Surrogate-model predictions

formula & functional & remark & W$_{sep}$ [J/m^2] \\
\hline
P63/mmc La(0001) on P63/mmc PtSb(10-10) & estimated r2SCAN+rVV10 & - & 2.61 \\
SrGeTeO$_6$(11$\bar{2}$2) [P312] on AlSb(111)A [F$\bar{4}$3m] & estimated r2SCAN+rVV10 & - & 2.15 \\
Pm-3m NdCd(110) on P63/mcm Hf5Ge3(10-10) & estimated r2SCAN+rVV10 & - & 2.82 \\
ZrGe(001) [Pnma] on Y$_3$TaO$_7$(010) [C222$_1$] & estimated r2SCAN+rVV10 & this method failed a lab check: work of separation & 1.42 \\
TaO$_2$(100) [P4$_2$/mnm] on Mo$_3$Si(110) [Pm$\bar{3}$n] & estimated r2SCAN+rVV10 & - & 2.48 \\
V-terminated V$_2$AlC(0001) (211 MAX structure)–La(111) interface & estimated r2SCAN+rVV10 & this method has passed no lab check, and failed one on pairs that react & 2.99 \\
TiSi$_2$(001) [Fddd] on FeRh(111) [Pm$\bar{3}$m] & estimated r2SCAN+rVV10 & - & 3.59 \\
Ag$_3$Sn(001) [Pmmn] on Rh(111) [Fm$\bar{3}$m] & estimated r2SCAN+rVV10 & - & 3.09 \\
P63/mmc Mg(0001) on R-3m B13C2(0001) & estimated r2SCAN+rVV10 & - & 2.53 \\
YAlO$_3$(100) (orthorhombic perovskite structure)–Al$_3$Sc(111) interface & estimated r2SCAN+rVV10 & this method failed a lab check: a work of adhesion's change between two substrates & 1.47 \\
LiCl(100) [Fm$\bar{3}$m] on Ca$_2$Nb$_2$O$_7$(110) [Fd$\bar{3}$m] & estimated r2SCAN+rVV10 & - & 0.57 \\
Y$_3$TaO$_7$(110) [C222$_1$] on Cu$_2$CdGeS$_4$(010) [Pmn2$_1$] & estimated r2SCAN+rVV10 & - & 1.02 \\